Predictions of a model fitted to DFT:

* BaAs3 [P2_1/c, no. 14], T = 300 K: ML-r2SCAN+rVV10 heat-capacity-weighted mean anharmonic linewidth relative to frequency (%) 1.61
* MgGeSb4Te8 [C2/m, no. 12], T = 300 K: ML-r2SCAN+rVV10 heat-capacity-weighted mean anharmonic linewidth relative to frequency (%) 4.55
* TlGeF7 [P2_1, no. 4], T = 300 K: ML-r²SCAN heat-capacity-weighted mean anharmonic linewidth relative to frequency (%) 4.96
* AgAuF2Te4 [I-4], at 300 K: ML-r2SCAN+rVV10 heat-capacity-weighted mean anharmonic linewidth relative to frequency (%) 7.57
* Ni2W(CO)8 [I4/mcm, no. 140], T = 300 K: ML-r²SCAN heat-capacity-weighted mean anharmonic linewidth relative to frequency (%) 4.49
* Sr6HoAl(BO3)6 [R-3], at 300 K: ML-r²SCAN heat-capacity-weighted mean anharmonic linewidth relative to frequency (%) 2.32
* NaSnO(PO4) [C2/c, no. 15], T = 300 K: ML-r²SCAN heat-capacity-weighted mean anharmonic linewidth relative to frequency (%) 4.28
* CsNa3Li12Si4S16 [I4/m, no. 87], T = 300 K: ML-r²SCAN heat-capacity-weighted mean anharmonic linewidth relative to frequency (%) 6.16
* RbGdS2 [R-3m], at 300 K: ML-r2SCAN+rVV10 heat-capacity-weighted mean anharmonic linewidth relative to frequency (%) 1.50
* Li2MgSi2Se6 [C2/c, no. 15], T = 300 K: ML-r2SCAN+rVV10 heat-capacity-weighted mean anharmonic linewidth relative to frequency (%) 4.39
* Hg4O3 [P-43m], at 300 K: ML-r2SCAN+rVV10 heat-capacity-weighted mean anharmonic linewidth relative to frequency (%) 5.44
* Ba3Gd2Al4S12 [C2, no. 5], T = 300 K: ML-r2SCAN+rVV10 heat-capacity-weighted mean anharmonic linewidth relative to frequency (%) 2.08